Estimated by a model fitted to DFT

fluorite CaF2, Ag–Na defect pair (Ag_Ca–Na_Ca)
functional: ML-HSE
binding energy (positive if they attract) (Ag_Ca(-1) + Na_Ca(-1) → Ag_Ca–Na_Ca(-2)): -0.23 eV